At the ML-r²SCAN shifted to the HSE06 gap level, LaSe2F [C2/m] shows a direct absorption onset at α = 1 μm⁻¹ of 1.9 eV. At the ML-r²SCAN with spin–orbit coupling level, Rb₄ICl₃ [Cmmm, no. 65] shows a conduction-electron spin splitting of 0 meV.